{"formula": "vanadium oxide (V₅O₁₂)", "sg": "P1, #1", "xc": "ML-r2SCAN+U shifted to the HSE06 gap", "estimated onset above band gap [eV]": 0.118}
{"formula": "potassium actinium sulfide (KAcS₂)", "sg": "R3̄m, #166", "xc": "ML-r2SCAN+rVV10 shifted to the HSE06 gap", "estimated onset above band gap [eV]": 0.217}
{"formula": "mercury ferrite (HgFe₂O₄)", "sg": "Imma, #74", "xc": "ML-r2SCAN+U shifted to the HSE06 gap", "estimated onset above band gap [eV]": 0.754}
{"formula": "Ca₄SiH₂O₇", "sg": "C2/m, #12", "xc": "ML-r2SCAN+rVV10 shifted to the HSE06 gap", "estimated onset above band gap [eV]": 0.318}
{"formula": "TaLiSeBr₄", "sg": "C2, #5", "xc": "ML-r2SCAN+rVV10 shifted to the HSE06 gap", "estimated onset above band gap [eV]": 0.153}
{"formula": "Cd₃Mg₄CaSe₆S₂", "sg": "P2₁/m, #11", "xc": "ML-r2SCAN+rVV10 shifted to the HSE06 gap", "estimated onset above band gap [eV]": 0.138}
{"formula": "C₂₂H₂₀Mo₂O₈", "sg": "P1̄, #2", "xc": "ML-r2SCAN+rVV10 shifted to the HSE06 gap", "estimated onset above band gap [eV]": 0.024}
{"formula": "NiGaInMgB₂O₈", "sg": "Cmcm, #63", "xc": "ML-r2SCAN+U shifted to the HSE06 gap", "estimated onset above band gap [eV]": 0.720}
{"formula": "NaLiFeO2", "sg": "C2/m", "xc": "ML-r2SCAN+U shifted to the HSE06 gap", "estimated onset above band gap [eV]": 0.330}
{"formula": "Mg8Mn3O11", "sg": "R-3m", "xc": "ML-r2SCAN+U shifted to the HSE06 gap", "estimated onset above band gap [eV]": 0.880}
{"formula": "potassium strontium molybdenum oxide (K₂SrMo₂O₈)", "sg": "R3̄m, #166", "xc": "ML-r2SCAN+rVV10 shifted to the HSE06 gap", "estimated onset above band gap [eV]": 0.111}
{"formula": "KTl₃Se₂O₈", "sg": "P3̄m1, #164", "xc": "ML-r2SCAN shifted to the HSE06 gap", "estimated onset above band gap [eV]": 0.234}